Machine-learning estimates for possibly hypothetical materials:

With ML-r2SCAN+rVV10, we obtain for amorphous P$_{56}$Se$_{14}$S$_{30}$ (remark: a learned potential made the glass) a formation energy of -0.1 eV/atom.

Calculations on amorphous 46.4P$_2$O$_5$·35.5Ga$_2$O$_3$·18.2WO$_3$ with ML-r2SCAN+rVV10 (remark: a learned potential made the glass) yield a formation energy of -2.3 eV/atom.

Calculations on amorphous Ge$_9$Te$_{44}$Se$_{47}$ with ML-r2SCAN+rVV10 (remark: a learned potential made the glass) yield a formation energy of 0.0 eV/atom.

With ML-r2SCAN+rVV10, we obtain for amorphous Ge$_6$Sb$_{21}$Se$_{24}$S$_{49}$ (remark: a learned potential made the glass) a formation energy of -0.1 eV/atom.

With ML-r2SCAN+rVV10, we obtain for amorphous 44.9Nb$_2$O$_5$·55.1ZrO$_2$ (remark: a learned potential made the glass) a formation energy of -3.1 eV/atom.

Calculations on amorphous 73SiO$_2$·12.4La$_2$O$_3$·14.6ZrO$_2$ with ML-r2SCAN+rVV10 (remark: a learned potential made the glass) yield a formation energy of -3.2 eV/atom.

Calculations on La$_{71}$Ge$_8$Sb$_{21}$ glass with ML-r2SCAN+rVV10 (remark: a learned potential made the glass) yield a formation energy of -0.7 eV/atom.

With ML-r2SCAN+rVV10, we obtain for amorphous 48Al$_2$O$_3$·36.2HfO$_2$·9.4La$_2$O$_3$·6.3SiO$_2$ (remark: a learned potential made the glass) a formation energy of -3.4 eV/atom.

Calculations on amorphous Ge38Se27Te35 with ML-r2SCAN+rVV10 (remark: a learned potential made the glass) yield a formation energy of 0.0 eV/atom.

With ML-r2SCAN+rVV10, we obtain for amorphous 36.1Al$_2$O$_3$·36.7MgO·17.7SiO$_2$·9.5ZrO$_2$ (remark: a learned potential made the glass) a formation energy of -3.2 eV/atom.

With ML-r2SCAN+rVV10, we obtain for amorphous 59Sc$_2$O$_3$·21P$_2$O$_5$·20B$_2$O$_3$ (remark: a learned potential made the glass) a formation energy of -3.3 eV/atom.

Calculations on amorphous In42Sn34Mg16Ga8 oxide with ML-r2SCAN+rVV10 (remark: a learned potential made the glass) yield a formation energy of -1.9 eV/atom.